Estimates, from a fitted model

For each compound: ML-estimated bulk modulus [GPa]; ML-estimated thermal conductivity [W/mK]; ML-estimated enthalpy of formation from the elements [eV atom⁻¹]; ML-estimated melting point [K]; ML-estimated Debye temperature [K]
Os0.6Ir0.4O2: 291 41.7 -0.97 1800 432
P4C: 23.1 12.9 0.15 740 328
Cl0.7Br0.3: 7.1 0.99 -0.13 210 134
AsInO4: 88 10.6 -1.69 1500 395
Fe3Cl2O2: 51 3.41 -1.37 1200 289
Fe1.11Te0.99Se0.01: 34.8 2.90 -0.15 1200 195
SSb (I41md): 28.4 1.43 -0.26 860 201
TbVInC: 114 19.6 -0.51 1800 349
cubic Zn1.92Ti1.04O3.8S0.2 (Fd-3m): 158 2.22 -2.43 1600 497
Dy2NiGeO6: 186 2.98 -2.85 2000 469
Pb2.13Sn0.87O4: 52 1.71 -1.42 1200 233
La2SrGd2O7: 119 1.32 -3.67 2300 379
Al0.48Ga0.52PO4: 33.4 3.35 -2.73 1200 440
ReVSr2O6: 179 5.6 -2.65 2100 466
Bi2CaO6: 89 5.4 -1.50 1500 318
RhTe3: 82 10.6 -0.37 1300 251